Learned estimates of DFT results for known or invented materials (not calculations).

[ML-r2SCAN] NiTa gate on amorphous Al2O3, with 7 interfacial O atoms per nm² (remark: a learned potential made the glass): unrelaxed work of separation = 2.10 J/m²
[ML-r2SCAN] crystalline Cd on amorphous SiO2 (remark: a learned potential made the glass): unrelaxed work of separation = 0.04 J/m²